Crystal & Symmetry & System & Theory & Remark & Defect formation energy with EF halfway between the VBM and CBM [eV] \\
\hline
Li4WO5 & P-1 & Mg on Li's site, in the growth that favours it most & ML-r2SCAN with HSE06 band edges & further charges may be stable & -1.15 \\